Surrogate-model predictions

| Formula | System | Theory | Remark | Result |
|---|---|---|---|---|
| Hf0.5Zr0.5O2 in hafnia's polar orthorhombic form, with Hf and Zr in alternate (001) planes | Sc substituting for Hf and the Y_Hf substitutional defect side by side | ML-HSE06 | shallow levels aren't counted | +1/0 level, VBM-referenced 0.56 eV |
| monoclinic HfO2 | W at a Hf site beside P at a Hf site | ML-estimated HSE06 | shallow levels aren't counted | thermodynamic charge transition level (-3/-4) from the valence band 5.45 eV |
| corundum (Al2O3) | nearest-neighbour pair of a single Lu atom replacing Al and substitutional Ti on the Al site | surrogate HSE06 | shallow levels aren't counted | transition level above valence band (-1/-2) 8.11 eV |